Surrogate-model predictions

Within estimated DFT-r2SCAN, Y migration by the interstitial mechanism in Si (space group Fd-3m) (diamond-cubic, charge +1) is found to have a migration barrier of 1.54 eV.

The carbon–cobalt complex (C_i–Co_i) in ceria (cerium(IV) oxide) was studied in ML-DFT-HSE06 (remark: shallow levels aren't counted), where its E_CBM - E(1-/2-) equals 0.03 eV.

Within ML-DFT-HSE06, the rhenium–vacancy complex (Re_Ti–v_O) in tetragonal strontium titanium oxide (space group I4/mcm) is found to have an E_b ((Re_Ti-v_O)³⁺ formed from Re_Ti¹⁺ + v_O²⁺, isolated defects minus complex) of 0.05 eV.

Within estimated DFT-HSE06, the vacancy–carbon complex (v_O–C_i) in θ-aluminium oxide (space group C2/m) (remark: shallow levels aren't counted) is found to have an E(0/1-) - E_VBM of 5.26 eV.

Ge on Zn's site next to La on Zn's site in zinc-blende ZnS (space group F-43m) was studied in surrogate DFT-HSE06, where its E_b (neutral defects, isolated defects minus complex) equals 0.32 eV.

Within estimated DFT-HSE06, the strontium–titanium complex (Sr_Si–Ti_Hf) in hafnon (hafnium orthosilicate) (remark: shallow levels aren't counted) is found to have an E(2+/1+) - E_VBM of 0.56 eV.

Within surrogate DFT-HSE06, Mg on Ti's site next to Sn on Ti's site in anatase TiO2 (space group I41/amd) is found to have an E_b ((Mg_Ti-Sn_Ti)⁰ formed from Mg_Ti⁰ + Sn_Ti⁰, isolated defects minus complex) of 0.15 eV.

Migration of the O_Mo–v_Mo pair in molybdenum was studied in estimated DFT-r2SCAN, where its migration barrier equals 1.32 eV.

Ta on Zr's site next to interstitial Be in monoclinic ZrO2 (space group P21/c) was studied in ML-estimated DFT-HSE06, where its E_b (neutral defects, isolated defects minus complex) equals 0.3 eV.

Within ML-estimated DFT-HSE06, the beryllium–niobium complex (Be_Mo–Nb_Mo) in 2H-molybdenum(IV) sulfide (space group P63/mmc) (remark: shallow levels aren't counted) is found to have an E(0/1-) - E_VBM of 0.16 eV.

Mg on Zn's site next to Mo on Zn's site in wurtzite ZnO (space group P63mc) was studied in ML-predicted DFT-HSE06 (remark: shallow levels aren't counted), where its E(3+/2+) - E_VBM equals 0.8 eV.

Within surrogate DFT-r2SCAN, palladium hopping between interstitial positions in lanthanum aluminum oxide (space group R-3c) (rhombohedral, charge state +4) is found to have a migration barrier of 2.67 eV.

Within ML-DFT-HSE06, the titanium–titanium complex (Ti_In–Ti_In) in IGZO (space group P2/m) (an ordered alloy) is found to have an E_b (neutral defects, isolated defects minus complex) of -0.19 eV.

Vanadium (V, which isn't a vacancy) on Si's site next to interstitial Na in 4H-SiC (space group P63mc) was studied in surrogate DFT-HSE06, where its E_b (n-type limit, E_F = E_c, isolated defects minus complex) equals 0.92 eV.

Pd migration by the interstitial mechanism in Si3N4 (space group P63/m) (β-phase, charge +1) was studied in surrogate DFT-r2SCAN, where its migration barrier equals 0.22 eV.

Within ML-estimated DFT-HSE06, the bromine–silicon complex (Br_O–Si_La) in hexagonal lanthanum(III) oxide (space group P-3m1) is found to have an E_b ((Br_O-Si_La)²⁺ formed from Br_O¹⁺ + Si_La¹⁺, isolated defects minus complex) of 0.83 eV.

Within ML-predicted DFT-HSE06, the nickel–fluorine complex (Ni_In–F_i) in bixbyite indium sesquioxide (remark: shallow levels aren't counted) is found to have an E(1-/2-) - E_VBM of 1.78 eV.

A pair made of a substitutional silicon impurity and the vanadium interstitial in carbon (space group Fd-3m) was studied in ML-predicted DFT-HSE06 (remark: shallow levels aren't counted), where its E(0/1-) - E_VBM equals 4.37 eV.

Within surrogate DFT-HSE06, Ta migration by the interstitial mechanism in ZnSe (space group F-43m) (zinc-blende, charge +3) is found to have a migration barrier of 1.34 eV.

Within ML-DFT-HSE06, the iodine–lutetium complex (I_O–Lu_Hf) in monoclinic hafnium dioxide (space group P21/c) (remark: shallow levels aren't counted) is found to have an E(4+/2+) - E_VBM of 0.68 eV.

Within ML-predicted DFT-HSE06, the fluorine–potassium complex (F_Se–K_W) in 2H-tungsten diselenide (remark: shallow levels aren't counted) is found to have an E(1-/2-) - E_VBM of 0.81 eV.

The beryllium–gallium complex (Be_Zr–Ga_Hf) in ordered Hf0.5Zr0.5O2 (space group Pc) (an ordered alloy) was studied in estimated DFT-HSE06, where its E_b ((Be_Zr-Ga_Hf)⁵⁻ formed from Be_Zr²⁻ + Ga_Hf³⁻, isolated defects minus complex) equals -0.3 eV.

Within estimated DFT-HSE06, the calcium–magnesium complex (Ca_Be–Mg_Be) in wurtzite beryllia is found to have an E_b ((Ca_Be-Mg_Be)²⁻ formed from Ca_Be⁰ + Mg_Be²⁻, isolated defects minus complex) of 0.79 eV.

The hydrogen–nickel complex (H_i–Ni_i) in gallium(III) phosphide was studied in surrogate DFT-HSE06, where its E_b ((H_i-Ni_i)¹⁺ formed from H_i¹⁺ + Ni_i⁰, isolated defects minus complex) equals 0.43 eV.